We used a machine-learned model to estimate what the named method would give for every value below; these are not calculations or measurements. Some random noise has been added.

The surrogate HSE06 functional places the neutral-pair binding energy (positive when the pair is more stable than its separate neutral parts) for a vacant O site in the first coordination shell of an interstitial W atom in Al2O3 (R-3c) at 4.7 eV.
For the relaxed work of separation of Ru(0001) deposited over Mg impurities at 3.1e14 cm⁻² on Sr-ended SrSnO3(010) (orthorhombic perovskite structure) (remark: not checked against measurements), surrogate r2SCAN yields 1.2 J/m2.
For a single Cu interstitial taken up by a vacant In site in InGaAs2 (P-4m2), the pairing energy (isolated neutral defects minus neutral pair, positive if bound) expected from surrogate HSE06 is about 2.59 eV.
Surrogate r2SCAN puts the interface segregation energy (referenced to the dopant inside the semiconductor, negative if the best interface site attracts it) for In substituting for Si at the Si(001) face beneath a layer of amorphous Al2O3 (remark: an idealized interface; a learned potential made the glass) at 0.2 eV.
For hexagonal La2O3 containing one C atom in an interstitial position and Al at a site normally held by La as nearest neighbours, surrogate HSE06 gives the binding energy (cost of moving the two defects far apart, all species neutral) as about 1.86 eV.
Q: What is the surrogate HSE06 neutral binding energy (referenced to the two isolated neutral defects, positive if pairing is favoured) for a defect pair in wurtzite AlN with interstitial O next to S occupying one N site? A: 3.02 eV.
Our surrogate HSE06 estimate of the pair binding energy for the Si-on-Ge substitution next to Ga occupying one Ge site in Ge (remark: all defects neutral) is -0.05 eV.
If you need the pair binding energy (neutral charge states, negative if unbound) for a substitutional Ge atom paired with one Al atom in place of a host Si atom at nearest-neighbour distance in silicon, surrogate HSE06 gives 0.4 eV.
Question: For substitutional P on the O site next to Ba substituting for Sn in SnO2 (remark: all defects neutral), what is the pairwise binding energy in surrogate HSE06? Answer: 3.95 eV.
This section concerns a single Cl interstitial bound to a cluster of four Be substituted next to a vacancy in silicon (remark: all defects neutral), whose interstitial-to-cluster binding energy in surrogate HSE06 is 6.1 eV.
For a complex of one vanadium atom in an interstitial position and a single Cl atom replacing C at nearest-neighbour separation in 3C-SiC, we find the surrogate HSE06 pair dissociation energy (energy needed to split the neutral pair into isolated neutral defects) to be 0.8 eV.
With the surrogate HSE06 functional, the binding energy (drop in energy from two distant neutral defects to one neutral pair) for the nearest-neighbour pair of substitutional Pt on the B site and interstitial Hf in BAs works out to 1.3 eV.
In the surrogate HSE06 description of a complex of Cr on the Al sublattice and a vacancy on the O sublattice at nearest-neighbour separation in θ-Al2O3, the association energy (energy released on pairing, with all species neutral) is about 0.22 eV.
The surrogate HSE06 value of the pairwise binding energy for a complex of F at a site normally held by O and the S_i defect at nearest-neighbour separation in quartz-type GeO2 (remark: all defects neutral) is about 2.5 eV.
